Estimates, from a fitted model

# ML-estimated lattice thermal conductivity [W/(m K)]
Nb5Se2S is 4.43
Cs2TlAu3 is 0.57
Eu5Al2Sb6 is 1.15
BaAl8.5In0.5Ni2 is 4.12
As4BeMo2Sb2Si is 6.9
CuIn0.7Al0.3Te2 is 3.71
SrAg2Te2 is 0.61
GeY3SbSe7 is 0.80
TiNiBi is 4.45
CaPt1.95As1.3Ge0.7 is 1.58
Nb4BSe8 is 2.87
Hf2In2Ru3 is 4.33
I-4m2 MgCr5Te8 is 2.48
Eu0.8Ca0.2Cd2Sb2 is 0.92
GeSm3SbTe7 is 0.65
CeSb3 is 1.94
Pnma Yb5Zn3 is 2.43
Mg0.784As0.016CoW is 9.2
Na3VTe4 is 0.58
RuGe0.14Si2Te0.86 is 5.7
TiSeO is 3.83
SZn2P12 is 6.9
AgTiS2 is 1.32
Pb0.832Cu0.856Cd0.0218Sb0.2902 is 0.85